1. I4/mmm Ba3In2O6(001) deposited on I4/mcm Hf2Si(001): ML-r2SCAN+rVV10 shortest film–substrate distance 2.07 Å
2. Fm-3m NaH(100) on R-3m GeSb2Te4(0001): ML-r2SCAN+rVV10 shortest film–substrate distance 3.37 Å
3. Im-3m Nb(110) deposited on Pm-3m NbIr3(111): ML-r2SCAN+rVV10 shortest film–substrate distance 2.66 Å
4. Pnma Co2Si(100) deposited on R-3m Al4C3(0001): ML-r2SCAN+rVV10 shortest film–substrate distance 2.00 Å
5. P-6m2 NbN(10-10) on Fm-3m HoS(100): ML-r2SCAN+rVV10 shortest film–substrate distance 2.31 Å
6. P63/mmc Co(0001) deposited on P4/mmm PdHg(101): ML-r2SCAN+rVV10 shortest film–substrate distance 2.54 Å
7. Fm-3m Co2FeSi(111) deposited on Pm-3m LaSn3(111): ML-r2SCAN+rVV10 shortest film–substrate distance 2.56 Å
8. P6/mmm YB2(10-11) deposited on R-3m RbSmSe2(10-11): ML-r2SCAN+rVV10 shortest film–substrate distance 2.32 Å
9. Im-3m Li(100) deposited on Fd-3m PrPt2(100), fit 2: ML-r2SCAN+rVV10 shortest film–substrate distance 2.48 Å
10. Pnma BaBr2(001) deposited on P-421m BaSe3(100): ML-r2SCAN+rVV10 shortest film–substrate distance 3.03 Å
11. Fd-3m ZnCr2O4(100) deposited on Fd-3m Si(100): ML-r2SCAN+rVV10 shortest film–substrate distance 1.64 Å
12. Pm-3m Pd3Sn(100) deposited on Ia-3 Lu2O3(110): ML-r2SCAN+rVV10 shortest film–substrate distance 2.18 Å
13. F-43m ZnS(110) deposited on I4/mmm SrO2(001): ML-r2SCAN+rVV10 shortest film–substrate distance 2.16 Å
14. C2/c Ta2O5(110) on R-3c TeO3(01-12): ML-r2SCAN+rVV10 shortest film–substrate distance 1.93 Å
15. I4/mmm Na2HgO2(001) deposited on C2/m Ga2O3(100): ML-r2SCAN+rVV10 shortest film–substrate distance 2.02 Å
16. I41/amd YPO4(100) deposited on Pnma YCuS2(100): ML-r2SCAN+rVV10 shortest film–substrate distance 2.31 Å